Output of a DFT surrogate for possibly hypothetical materials

When monoclinic CaMgSi₂O₆ [C2/c] is calculated with ML-HSE, the estimated Eg (direct) is 7.0 eV. When hexagonal La₂Pt₇In₁₂ [P-6] is calculated with ML-r2SCAN+rVV10, the volume is 21 Å^3/atom. We ran ML-r2SCAN+rVV10 on monoclinic Rb₃Y₂PuSe₆ [C2/m] and found that its magnetic polarization J is 0.17 T. When cubic ScCr [Pm-3m] is calculated with ML-r²SCAN, the real part of the dielectric constant at a wavelength of 633 nm is 4. We ran ML-r2SCAN+U shifted to the HSE06 gap on SrMn2O4 [Fddd] and found that its long-wavelength limit of the optical refractive index n∞ is 2.0. When Zn–As–Te glass (35 at.% Zn, 5 at.% As and 60 at.% Te) is calculated with ML-r2SCAN+rVV10 (remark: a learned potential made the glass), the average CN is 3. We ran ML-r2SCAN+U shifted to the HSE06 gap on monoclinic Cu₂Al₂NpO₆ [C2/m] and found that its refractive index nc at 589 nm is 2.1. When tetragonal FeNi₆Si [P4/mmm] is calculated with ML-r²SCAN, the cohesive energy (E_coh) is 4.9 eV per atom. When tetragonal FeCoBeAl [P4mm] is calculated with ML-r²SCAN, the small-sphere absorption in water over the 700–1350 nm range is 5.6 μm²/μm³. We ran ML-r²SCAN on orthorhombic CaMn₂O₄ [Fddd] and found that its total magnon bandwidth W_mag is 47 meV. We ran ML-r2SCAN+rVV10 on SbSnBS4 [P21] (at 300 K) and found that its frequency at 90% cumulative lattice thermal conductivity is 136 cm^-1. We ran ML-r²SCAN on monoclinic LaAgTeS [P2₁] and found that its glass limit of κ_lat is 0.47 W/mK. We ran ML-r2SCAN+rVV10 on orthorhombic ScAsO₃ [Pnma] and found that its negative ratio of transverse to axial strain is 0.27. We ran ML-r²SCAN on trigonal Y₃In₃CuSn₂Au₄ [P31m] and found that its reflectance at 450 nm is 56 %. We ran ML-r²SCAN on cubic TaY₂₂ [Fd-3m] and found that its imaginary part of the interband dielectric function at 2 eV is 16. When Y10NiGa5 [Fmm2] is calculated with ML-r²SCAN, the volume is 25 Å^3/atom. We ran ML-r²SCAN on tetragonal Sc₃PdGa₂ [P4/mmm] and found that its shear sound velocity is 2.7 km s⁻¹. We ran ML-r²SCAN on cubic TiWFe₂ [Fm-3m] and found that its CIE 1976 lightness is 79. We ran ML-r2SCAN with HSE06 band edges on a H interstitial defect in rhombohedral RbDyO₂ [R-3m] (defect formation energy minimized over growth conditions) (remark: further charges may be stable) and found that its charge-state -1 formation energy (EF at the VB maximum) is 5.8 eV. When hexagonal Y₃Ti₂MoO₁₀ [P6₃/mmc] is calculated with ML-r2SCAN+U, the total magnon bandwidth W_mag is 15 meV. We ran ML-r²SCAN on orthorhombic Pr₂Cu₅Zr₅ [Pmmm] and found that its reflectance at 550 nm is 56 %. When orthorhombic La₅MgCu₃ [Ima2] is calculated with ML-r²SCAN, the ρλ product along the best axis is 23 ×10⁻¹⁶ Ω m². We ran ML-r²SCAN on tetragonal Al₄CuSbPt₁₈ [P4/mmm] and found that its reflectance at 550 nm is 63 %. When Pr on Mo's site in Zn2MoSiN4 [Pc] is calculated with ML-r2SCAN with HSE06 band edges (remark: further charges may be stable; 4f levels left out), the (+/0) charge transition level below the CBM is 1.5 eV. We ran ML-r2SCAN+U on rhombohedral RaMn₃O₆ [R3] and found that its n-type DOS effective mass is 6 m_0. When HfLaMgOx glass (Hf:La:Mg = 52:41:7) is calculated with ML-r2SCAN+rVV10 (remark: a learned potential made the glass), the average cation CN is 6.4. When Hf2Ta6MoSn3 [Cccm] is calculated with ML-r²SCAN, the ρ·λ is 17 ×10⁻¹⁶ Ω m². We ran ML-r²SCAN on MgCu5Si5Ru2 [P3m1] and found that its imaginary part of the interband dielectric function at 1.5 eV is 22. We ran ML-r²SCAN on tetragonal Mg₂AuSc₇ [P4mm] and found that its C33 is 78 GPa. When monoclinic Cs₂Bi₄Se₇ [P2₁/m] is calculated with ML-r2SCAN+rVV10, the volume is 33 Å^3/atom. When Zn2Co14Se9 [I4/m] is calculated with ML-r²SCAN, the Debye temperature (ΘD) is 302 K. When ZrH₂(112) on monoclinic ZrO₂(111) is calculated with ML-r2SCAN+rVV10 with HSE06 band edges (remark: this method failed a lab check), the p-type Schottky barrier height is 4.4 eV.